Values estimated by a neural network for possibly hypothetical materials:

Q: What does ML-HSE06 give for the (10-10) surface of CaAg2S2 (space group P-3m1) (from the bulk band edges)?
A: The valence band maximum below the vacuum level is 5.38 eV.

Q: What does ML-r²SCAN+rVV10 with HSE06 band edges give for CuAu(101) on Al2SiO5(101) (andalusite structure)?
A: The φBn is 3.15 eV.